Crystal & Space group & Functional & Result \\
\hline
W(110) on CuAlO2(01−12) & - & ML-r2SCAN+rVV10 & interface spacing 1.9 Å \\
cadmium titanate & R-3c, #167 & ML-r2SCAN shifted to the HSE06 gap & optical birefringence at 589 nm 0.04 \\